Estimates for ideal, clean interfaces

ML-estimated r²SCAN+rVV10 run on R-3m Sb2Te3(0001) on I-42d CuInTe2(110) finished: interface separation energy = 0.19 J/m2
ML-estimated r²SCAN+rVV10 run on Cmcm ScSi(111) on Cmcm SnSe(010) (remark: this method failed a lab check: work of separation) finished: interface separation energy = 0.91 J/m2
ML-estimated r²SCAN+rVV10 run on Pm-3m SrMg(100) on C2/m CoGe(110) finished: interface separation energy = 2.46 J/m2
ML-estimated r²SCAN+rVV10 run on Ir2Si(001)/AlB2-type YSi2(11-20) finished: interface separation energy = 3.42 J/m2
ML-estimated r²SCAN+rVV10 run on monoclinic ZrO2(110)/Na2HgO2(001) finished: interface separation energy = 1.01 J/m2
ML-estimated r²SCAN+rVV10 run on SrTl(100)/β-W(100) finished: interface separation energy = 2.7 J/m2
ML-estimated r²SCAN+rVV10 run on Ag3Sn(100)/rhombohedral InSe(0001) (remark: this method failed a lab check: work of separation) finished: interface separation energy = 0.38 J/m2
ML-estimated r²SCAN+rVV10 run on TaIr3(100)/Bi2O2Se(103) (remark: this method failed a lab check: work of separation) finished: interface separation energy = 2.86 J/m2
ML-estimated r²SCAN+rVV10 run on HfW2(100)/Ca3Ti2O7(100) (remark: this method failed a lab check: work of separation) finished: interface separation energy = 2.33 J/m2
ML-estimated r²SCAN+rVV10 run on Fd-3m C(110) on Im-3 CoSb3(110) finished: interface separation energy = 2.66 J/m2
ML-estimated r²SCAN+rVV10 run on BaNb7O9(001)/ThS2(100) (remark: this method failed a lab check: work of separation) finished: interface separation energy = 1.05 J/m2
ML-estimated r²SCAN+rVV10 run on Ti2O(10-10)/MoN(11-20) finished: interface separation energy = 5.46 J/m2